Estimates, from a fitted model

For each compound: ML-estimated volume per atom V₀ [Å³]; ML-estimated hardness [GPa]; ML-estimated ΔH_f [eV/atom]; ML-estimated tensile modulus [gigapascals]
GeOs | 14.63 8.3 -0.11 189
Cu2Ni2O9V2 | 10.91 7.1 -1.71 135
AgISn2 | 30.2 1.04 -0.18 32.4
F5IrK (P2_1/c) | 14.79 2.41 -2.09 34.1
C9InO9Os2 (P2_1/c) | 17.29 4.27 -0.69 29.3
Lu0.78Gd0.22VO4 | 13.17 7.0 -3.15 138
La2SeF4 | 16.92 4.03 -3.96 106
ClSSm | 23.9 2.11 -2.50 71